Estimates for ideal, clean interfaces

R-3m RbLaO2(10-14) on Fm-3m NaH(100)
functional: surrogate r2SCAN+rVV10
work of separation: 0.4 J/m²

Si2N2O (010)/Ag (001) interface
functional: surrogate r2SCAN+rVV10
remark: this method failed its lab check
work of separation: 1.2 J/m²

Li3Sb (110) [Fm-3m]/Cu3TaSe4 (110) [P-43m] stack
functional: surrogate r2SCAN+rVV10
work of separation: 0.9 J/m²

CaTe (100) [Fm-3m]/Ba2PCl (10-14) [R-3m] stack
functional: surrogate r2SCAN+rVV10
work of separation: 0.9 J/m²

P2O5 (100) [Pnma]/Rb2TeCl6 (100) [Fm-3m] stack
functional: surrogate r2SCAN+rVV10
work of separation: 0.2 J/m²

NbB2 (10-11) [P6/mmm]/Ti2C (110) [Fd-3m] stack
functional: surrogate r2SCAN+rVV10
work of separation: 4.2 J/m²

Tm (0001) [P63/mmc]/Ta5N6 (0001) [P63/mcm] stack
functional: surrogate r2SCAN+rVV10
work of separation: 3.3 J/m²

Cmcm ZrSi2(010) on Fm-3m LaBi(100)
functional: surrogate r2SCAN+rVV10
work of separation: 1.4 J/m²